The following values are all machine-learning estimates of the named functional's results, rather than calculations or measurements. Some random noise has been added.

This section concerns an interface between ScAg (relaxed from COD 1509537) and Si(110) containing selenium substituting for Si (remark: an idealized interface), whose dopant segregation energy (best interface site relative to the semiconductor interior, negative if the interface is preferred) in ML-estimated r²SCAN is -3.7 eV.
ML-estimated r²SCAN minimum segregation energy (interface minus semiconductor interior, at the most favourable site) for boron substituting for Si at the buried interface of TaRh3-covered SiGe(100) (remark: an idealized interface): -0.3 eV.
Going by ML-estimated HSE06, the binding energy (positive if they attract) (between neutral defects) for a lanthanum–aluminum defect pair (La_Ge–Al_Ge) in germanium should be 0.6 eV.
In the ML-estimated HSE06 description of Sr on Si's site next to interstitial B in diamond cubic Si (Fd-3m), the complex binding energy for neutral defects (energy released on pairing) is 3.5 eV.
For a complex of one vacancy and one S and three Sn on adjoining lattice sites in Ge (germanium) (remark: all defects neutral), the ML-estimated HSE06 cumulative binding energy is about 4.08 eV.
The short answer is that the ML-estimated r²SCAN dopant segregation energy for a single oxygen interstitial at the junction of EuSi2 and Si(100) (remark: an idealized interface) is about -2.0 eV.
The ML-estimated HSE06 data give the binding energy Eb (energy released on pairing) for neutral defects for Ga on Zr's site next to interstitial Pd in monoclinic ZrO2 (P21/c) as 4.70 eV.
